ML estimates for materials that may not exist:

| Compound | Symmetry | System | Functional | Remark | Result |
|---|---|---|---|---|---|
| monoclinic La2Ga5 | C2/c | (10-1)-oriented surface | ML-r2SCAN | - | work function 3.46 eV |
| orthorhombic Hf4La3Te | Pmmn | - | ML-r2SCAN | - | estimated band gap 0.00 eV |
| tetragonal Ca3Mn6Zn2Au9 | P4/mmm | - | ML-r2SCAN | - | bulk modulus 87 GPa |
| AuCu on 3C-SiC(110) | - | - | ML-r2SCAN with HSE06 band edges | this method failed a lab check | electron barrier 0.55 eV |
| tetragonal Mg4Rh3Cu | I4/mmm | - | ML-r2SCAN | - | shear modulus 58 GPa |
| C11H22N2S4 | P21 | - | ML-r2SCAN+rVV10 | - | mean electron mass 5.8 electron masses |
| Al11Ge29Se60 glass (at.%) | - | - | ML-r2SCAN with HSE06's shift | a learned potential made the glass; this method failed a lab check | estimated Tauc gap 1.56 eV |
| orthorhombic La2RuSi2 | Cmcm | (010)-oriented surface | ML-r2SCAN | - | work function 2.21 eV |